# Surrogate-model predictions

Q: What does ML-r²SCAN give for hexagonal Ti3Mn3SiBi2 [P-62m, #189]?
A: The minimum plasma frequency is 1.68 eV.

Task: estimate the ML-r²SCAN result for Y5CaMg4 [P4/mmm].
Answer: minimum plasma frequency 1.92 eV

Task: estimate the ML-r2SCAN+rVV10 result for monoclinic Zn2AgSe3 [Pm, #6].
Answer: minimum plasma frequency 1.44 eV

Q: What does ML-r²SCAN give for hexagonal IrAg4Ni4 [P63/mmc, #194]?
A: The minimum plasma frequency is 3.47 eV.